Compound	Functional	Remark	Result
PtTe/1L-ZrSe<sub>2</sub> junction	ML-r2SCAN+rVV10 with HSE06 band edges	this method failed a lab check	Schottky barrier to the conduction band 0.24 eV
Al<sub>3</sub>Sc(111) deposited on Ca-terminated CaTiO<sub>3</sub>(010)	ML-r2SCAN+rVV10	this method failed a lab check	ideal work of separation 1.13 J m⁻²
Pb(001) deposited on YB<sub>6</sub>(111)	ML-r2SCAN+rVV10	this method failed a lab check	ideal work of separation 0.74 J m⁻²
P63/mmc Ho(10-10) on Fm-3m K2Se(110), fit 2	ML-r2SCAN+rVV10	this method failed a lab check	ideal work of separation 0.83 J m⁻²